Estimates, from a fitted model

# ML-estimated highest phonon frequency [cm⁻¹]; ML-estimated heat conductivity [W/(m K)]; ML-estimated mean atomic volume [Å³]
Ag2Ga6H5N5 | 1821 3.95 12.36
tin(IV) chloride | 402 1.25 31.7
Br6Li | 357 0.71 30.7
Cs20O12Si3Ti8 | 570 0.79 32.2
Ba2Hf3MgN6 | 744 3.82 15.54
Dy9O5Ta5 (P4/n, #85) | 395 6.4 19.35
CaZnCl4 | 316 1.18 25.8
Cd2O8Ru3 (C2/m, #12) | 670 4.22 12.05
NaPO2F2 | 1137 1.62 13.76
Al2CoS4 | 475 3.04 18.24
Bi2Ca4O13Sc4 | 670 1.79 13.25
NOSc | 988 8.5 10.92
MnO1.38S0.62H2 | 3211 2.66 11.37
CsF3K | 353 1.12 21.0
Cs0.9H0.1Tl0.9Cl3 | 486 0.442 32.7
KMnCO3F | 1431 1.93 13.41
AsFeNi2O6 | 772 6.9 10.15
Hg2I9K2RbZn | 211 0.272 42.4
Na2HMn(CN)6 | 2704 2.20 15.29
Na4P2Zn | 389 2.31 25.6
Ce2GeTe4 (R-3m, #166) | 181 0.80 32.0
Cs2Na0.2H0.8TbCl6 (Fm-3m, #225) | 654 0.58 30.4
Fe2Se2.97O0.03 | 296 2.85 18.40
CdBr1.95Cl0.05 | 186 1.31 28.7
MnTi2H4Br2O6 | 2324 1.83 13.03
Sm2Se2O | 398 1.85 22.3
B9La3O21SrTi | 1419 2.98 11.17
KMo8 | 313 39.5 16.86
Hf0.96In0.04S3 (P21/m) | 511 4.03 20.6
CuH3K | 1732 3.03 13.08
CuHS2 | 1730 3.04 15.70
NbTl3S4 (I-43m) | 416 0.433 27.8